We used a machine-learned model to estimate what the named method would give for every value below; these are not calculations or measurements. Some random noise has been added.

For the work of separation after relaxation of Nb(110) deposited over Al at 0.17 monolayer coverage on La2O3(0001) (A-type sesquioxide structure) (remark: not checked against measurements), estimated r2SCAN yields 1.3 J/m².
Density functional theory with estimated r2SCAN puts the relaxed separation work (lower of the values for leaving the impurity on the film or on the substrate) for the Cd(0001)/SiC(110) (zinc blende structure) boundary decorated with Mn at a dose of 1.2e15 cm^-2 (remark: not checked against measurements) at 2.5 J/m².
With estimated r2SCAN+rVV10, the work of adhesion (energy per area to part the interface into relaxed surfaces, leaving the impurity where the energy is lower) for a film of Zn(0001) on Al-ended Ti2AlC(0001) (211 MAX structure) with Cl at 7.1 atoms per nm² at the interface (remark: this method has passed no lab check, and failed one on pairs that react) is 0.3 J/m².
For a system consisting of substitutional Nb on the Ge site and the Au_Ge substitutional defect on neighbouring sites in Ge, the estimated HSE06 complex binding energy (sum of the two neutral formation energies minus that of the neutral pair) is about 0.9 eV.
Our estimated HSE06 estimate of the defect-pair binding energy (all species neutral, positive for attraction) for the N_i defect paired with substitutional Te on the O site at nearest-neighbour distance in polar orthorhombic HfO2 is about 1.83 eV.
As for the Se_S substitutional defect in the first coordination shell of a single Br atom replacing S in monolayer MoS2, the pair binding energy (energy of the isolated neutral defects minus that of the neutral pair) with estimated HSE06 comes out at 0.3 eV.
As for an interface holding Cl at a coverage of 0.80 ML between In(101) and Al-ended Ta2AlC(0001) (211 MAX structure) (remark: this method has passed no lab check, and failed one on pairs that react), the impurity-modified work of separation with estimated r2SCAN+rVV10 comes out at about 0.44 J/m2.
For a single BS2V defect in Si (Fd-3m), the overall cluster binding energy (all species neutral, positive when more stable than the fully separated parts) expected from estimated HSE06 is 6.0 eV.
In estimated r2SCAN, the interfacial dopant segregation energy associated with Sn occupying one Si site at the plane of contact between Hf5Ge3 and SiGe(110) (remark: an idealized interface) is -0.52 eV.
In the estimated HSE06 description of an extra Au atom between lattice sites and P occupying one Be site side by side in wurtzite BeO (remark: all defects neutral), the pairwise binding energy is 2.8 eV.
Note that the estimated HSE06 complex binding energy (sum of the two neutral formation energies minus that of the neutral pair) for a complex of the Ru_i defect and Y substituting for Ca at nearest-neighbour separation in fluorite CaF2 is 0.2 eV.
What does estimated r2SCAN+rVV10 give for the impurity-modified work of separation of Ta(110) bonded to Ti-ended 211 MAX-type Ti2AlN(0001) with 5.2 atoms of Al per square nanometre in between (remark: this method has passed no lab check, and failed one on pairs that react)? 3.2 J/m².
Entry for Be on the Ge sublattice as a nearest neighbour of Y on the Si sublattice in SiGe (F-43m): estimated HSE06 binding energy (drop in energy from two distant neutral defects to one neutral pair) = 1.6 eV.
The estimated r2SCAN number for the segregation energy of Sn on a host lattice site at an interface site in the Sr5Ge3/Si(110) stack (remark: an idealized interface) is -0.9 eV.
The short answer is that the estimated r2SCAN+rVV10 film-substrate work of separation (including relaxation, with the impurity remaining on the surface where it is more stable) for the interface between Mg(0001) and rhombohedral MoB2-type MoB2(10-14) containing an amount of S equivalent to 0.46 ML (remark: this method has passed no lab check, and failed one on pairs that react) is 1.03 J/m².
Estimated pair binding energy (energy of the isolated neutral defects minus that of the neutral pair) for one Mo atom in an interstitial position with an extra Hf atom between lattice sites as its nearest neighbour in GaN (estimated HSE06): about 2.1 eV.
